Predictions of a model fitted to DFT for real and hypothetical materials

When SrIr2Sb2 (P21/m) is calculated with ML-DFT (r2SCAN), the incompressibility is 115 GPa.
When ScNi2 on Si(110) is calculated with ML-DFT (r2SCAN), the interface energy is -0.30 J m-2.
We ran ML-DFT (r2SCAN) on Cr3Rh in contact with amorphous zirconia, interfacial oxygen 7 nm⁻² (remark: a learned potential made the glass; this method failed a lab check) and found that its effective work function (EWF) is 4.72 eV.
When the H_i defect in CuIn5Te8 (P-42m, tetragonal) is calculated with an ML model of the study of a defect (r²SCAN+rVV10, against HSE06's band edges) (remark: further charges may be stable), the formation energy of the defect with the Fermi level at mid-gap, under growth conditions that favour it is 1.45 eV.
When MoFeIrPt (Pmma, orthorhombic) is calculated with ML-DFT (r2SCAN), the bare plasma frequency ωpl is 3.79 eV.
We ran ML-DFT (r2SCAN) on a (130) slab of ScTi5Si4 (P4/m, tetragonal) and found that its work function φ is 3.94 eV.
We ran ML-DFT (r2SCAN) on amorphous SiO2/HfO2 with an oxide layer of Ti, at 10.9×10¹⁴ cations/cm² (remark: a learned potential made the glass; this method failed a lab check; the HfO2 is largely crystalline) and found that its shift in threshold voltage is -0.090 V.
When amorphous tungsten-arsenic-selenium (10 at.% W, 34 at.% As and 56 at.% Se) is calculated with ML-r²SCAN+rVV10 (remark: a learned potential made the glass), the per-atom formation energy is -0.15 eV atom⁻¹.